Estimates, from a fitted model

For each compound: ML-estimated fundamental band gap [eV]; ML-estimated melting point [kelvins]; ML-estimated volume per atom [Å³]; ML-estimated polycrystalline shear modulus [GPa]; ML-estimated bulk modulus [GPa]
LaMnSO<sub>6</sub>: 3.46 1432 12.8 37.5 90
Cs<sub>3</sub>SCl<sub>7</sub>: 2.79 688 32 5.9 12
Ge<sub>0.98</sub>Co<sub>0.02</sub>O<sub>2</sub>: 4.40 1435 11.6 60 110
NaGe<sub>0.25</sub>Sn<sub>0.75</sub>As: 0.75 851 26 18.0 33
ordered EuS<sub>0.8</sub>Se<sub>0.2</sub>: 1.76 2186 27 34.8 57
Rb<sub>2</sub>PdCl<sub>4</sub>: 1.94 753 32 7.4 14
BaCuBiSe3: 1.03 1123 27 20.9 39
Ba<sub>2</sub>CoGe<sub>1.96</sub>Si<sub>0.04</sub>O<sub>7</sub>: 3.39 1747 16.2 34.7 90
Nd<sub>6</sub>Mg<sub>0.9</sub>Zn<sub>0.1</sub>Si<sub>2</sub>Se<sub>14</sub>: 2.04 1502 25 27.6 58
TbYV<sub>2</sub>Bi<sub>2</sub>O<sub>11</sub>: 2.75 1582 14.3 41.5 100
LaCdSnP<sub>3</sub>: 0.88 1247 24 31.9 65
Cs<sub>3</sub>B<sub>6</sub>O<sub>10</sub>Cl: 6.76 1132 15.1 28.1 49
RbBiCl<sub>4</sub>: 3.50 677 31 7.3 16
I3NdO12: 3.43 788 15.1 25.3 49
Al<sub>0.04</sub>In<sub>0.04</sub>Te<sub>0.3</sub>Sn<sub>0.95</sub>S<sub>0.7</sub>: 0.85 890 27 15.4 35
ZrSe1.25S0.75: 1.35 1554 24 24.6 37